About these data: all values are estimated by a machine-learned model of the named method and are neither calculated nor measured. Some random noise has been added.

The ML-predicted r2SCAN functional places the dopant segregation energy (best interface site relative to the semiconductor interior, negative if the interface is preferred) for one Sn atom in place of a host Si atom at the boundary between Si(111) and a film of Ti3Pt5 (remark: an idealized interface) at -0.5 eV.
For the segregation energy (minimum dopant energy over interface sites minus its energy within the semiconductor) for an extra Mn atom between lattice sites where ErS meets Si(111) (remark: an idealized interface), the ML-predicted r2SCAN value is about -1.0 eV.
For the Cr (bcc)/SiGe(110) heterointerface hosting substitutional Bi on the Si site (remark: an idealized interface), the interfacial segregation energy (energy at the preferred interface site, taking the semiconductor interior as zero) expected from ML-predicted r2SCAN is about -0.5 eV.
For the interfacial segregation energy of interstitial Cl at the interface that Si(111) forms with Yb3Ge5 (AlB2 type with ordered vacancies) (remark: an idealized interface), ML-predicted r2SCAN yields -3.91 eV.
ML-predicted r2SCAN energy of segregation (dopant at the optimal interface site minus dopant in the semiconductor) for an extra Zr atom between lattice sites at the interface that Si(110) forms with Cu3Se2 (remark: an idealized interface): about -4.2 eV.
For a single Cu interstitial at the interface between ZrIr2 (relaxed from COD 1522490) and Si(001) (remark: an idealized interface), the ML-predicted r2SCAN segregation energy per atom (most stable interface position minus a position inside the semiconductor) is -1.72 eV.
The ML-predicted r2SCAN result for the segregation energy of In on the Si sublattice in the interfacial region of amorphous Al0.7Ca0.3O1.35/SiGe3(001) (remark: an idealized interface; a learned potential made the glass) is -0.5 eV.
For the segregation energy (negative when the best interface site is more stable than a site inside the semiconductor) for an interface between amorphous Tm0.9Zn0.1O1.45 and Ge(001) containing an interstitial N atom (remark: an idealized interface; a learned potential made the glass), the ML-predicted r2SCAN value is -0.8 eV.
Result for the In_Si substitutional defect at the interface between ScRh3 (relaxed from COD 2310176) and Si(001) (remark: an idealized interface), ML-predicted r2SCAN level, segregation energy (dopant energy at the best interface site minus that inside the semiconductor): -1.45 eV.
Q: What is the ML-predicted r2SCAN solute segregation energy (energy with the dopant at its preferred interface site less that with it in the semiconductor) for the YRh5/Si(110) heterointerface hosting one Se atom in place of a host Si atom (remark: an idealized interface)? A: -3.5 eV.
For the segregation energy (energy change on moving the dopant from inside the semiconductor to its most stable interface site) of one Cu atom in an interstitial position at the Si(111) face beneath a layer of Zr5Si3 (remark: an idealized interface), ML-predicted r2SCAN yields about -1.6 eV.
The predicted dopant segregation energy for the Ca5Ge3/Si(110) interface with a single B interstitial (remark: an idealized interface), using ML-predicted r2SCAN, is about -3.7 eV.
For the Zn interstitial at the plane of contact between Pt3Si and SiGe(001) (remark: an idealized interface), the ML-predicted r2SCAN bulk-to-interface segregation energy is -2.28 eV.
Within ML-predicted r2SCAN, the interfacial segregation energy (energy at the preferred interface site, taking the semiconductor interior as zero) for the Cl_i defect at the interface between NbPd3 and Ge(001) (remark: an idealized interface) comes to -2.49 eV.
